Approximate values from a learned model for known or invented materials

tetragonal LaZn5In2 in P-42_1m, #113
functional: ML-r²SCAN
imaginary part of the interband dielectric function at 3 eV: 17.6

tetragonal Re2RhMg in P4/mmm, #123
functional: ML-r²SCAN
cohesion energy: 5.71 eV atom⁻¹

rhombohedral ordered Rb0.25K0.75TlCl2 in R-3m, #166
functional: ML-r2SCAN+rVV10
m_h (∥ ab): 2.08 m₀

P4_12_12 SiO2(100) grown on R3c BiFeO3(11-20)
functional: ML-r2SCAN+rVV10
minimum atom–atom distance between film and substrate: 1.63 Å

tetragonal YMgSi2 in I4_1/amd, #141
functional: ML-r²SCAN
phonon contribution to the Helmholtz free energy (T = 600 K): -107 meV per atom

NbCd4ReTeS7 in F-43m
functional: ML-r²SCAN
T_D: 204 K

orthorhombic HfS3 in Cmcm, #63, F substituting for S (FS), optimal growth conditions for forming the defect
functional: ML-r2SCAN+rVV10 with HSE06 band edges
remark: further charges may be stable
ΔE_f(q = +1) with the Fermi energy at the VBM: 0.44 eV

C8H20Cu3N2O14P4 in P-1
functional: ML-r2SCAN+rVV10
vibrational energy at 0 K: 193 meV per atom